Surrogate-model predictions

Q: What does ML-predicted r2SCAN+rVV10 give for P-31c Ti6O(0001) on P63/mmc Os(10-11)?
A: The work per unit area to separate the interface into two free surfaces is 6.89 J/m².

Task: estimate the ML-predicted r2SCAN+rVV10 result for a cubic Nb3Pt(111)/rhombohedral MoB2(01-12) stack.
Answer: work per unit area to separate the interface into two free surfaces 4.62 J/m²

Q: What does ML-predicted r2SCAN+rVV10 give for Fd-3m TiW(100) [bcc (100)] on P-6m2 WN(10-10)?
A: The work per unit area to separate the interface into two free surfaces is 3.85 J/m².

Task: estimate the ML-predicted r2SCAN+rVV10 result for an orthorhombic NiGe(101)/cubic MgAg(100) stack.
Answer: work per unit area to separate the interface into two free surfaces 2.33 J/m²